compound, space group, method, cohesive energy [eV/atom]
Sr₃Tb₆P₆IrPd₈, P3̄1m, ML-r²SCAN, 4.99
C₁₄H₁₅N₃O₄, P1̄, ML-r²SCAN+rVV10, 4.93
Na₂HfCu₂Hg₂Te₈S₄, I4̄, ML-r²SCAN+rVV10, 3.14
Sr₄Mg₄Zn₅Cr₃Pd₁₈, P4/mmm, ML-r²SCAN, 3.64
Sr2AlGa3Te2O14, P1, ML-r²SCAN+rVV10, 5.03
Ca₃AlO, Pm3̄m, ML-r²SCAN, 3.96
Zr₂Cu₃Sb₂, R3m, ML-r²SCAN, 4.39
CaTi3Au2, C2/m, ML-r²SCAN, 4.28